Learned estimates of DFT results for real and hypothetical materials (not first-principles results)

Mn3SiSe5 (P-1) / ML-r2SCAN+rVV10 and PBEsol / ion-clamped dielectric constant 9.3